Values estimated by a neural network for known or invented materials (not first-principles results)

Crystal; Symmetry; Method; Adsorption energy of H by RPBE [eV]
Ga5Si3Ge3(0001) surface; P-31m; ML-RPBE; 0.0